Estimates, from a fitted model

# ML-estimated band gap [eV]
intermetallic Ba$_{0.03}$Mg$_{2.97}$Bi$_{2}$: 0.14
FIn$_{2}$NaTe$_{3}$: 1.6
cesium yttrium oxide CsYO$_{2}$: 4.8
BiSCl$_{0.12}$I$_{0.88}$: 1.6
Cu$_{0.6732}$Ag$_{0.0068}$Ga$_{0.64}$Ge$_{0.35}$S$_{2}$: 2.3
Cs3V4In3O16: 3.0
BSe$_{4}$Ta [#72]: 1.2
La$_{0.75}$Nd$_{0.25}$ZnPO: 1.5
K2HgGeSe4: 2.3
InNaS$_{0.7}$Se$_{1.3}$: 2.6
bismuth cerium aluminum sulfide Bi$_{0.9985}$Ce$_{0.0015}$AlS$_{3}$: 1.6
Dy$_{13}$S$_{12}$Se$_{10}$: 1.7
BaCu$_{2}$Ge$_{0.2}$Sn$_{0.8}$Se$_{4}$: 1.6
gadolinium thallium telluride GdTlTe$_{2}$: 1.0
Cs$_{2}$AgBi$_{0.16}$Sb$_{0.84}$Br$_{6}$: 2.1
BrCdO$_{2}$Sb: 3.0